Estimated by a model fitted to DFT

Compound, Symmetry, System, Functional, Diffusion barrier [eV]
SiC, F-43m, "Bi on the C site paired with a C vacancy in the 0 charge state, 3C", ML-estimated r2SCAN, 5.86